Q: What does ML-r²SCAN+rVV10 give for single-layer antimonene on a MoSi2(110) electrode?
A: The unrelaxed separation energy per unit area is 1.38 J/m^2.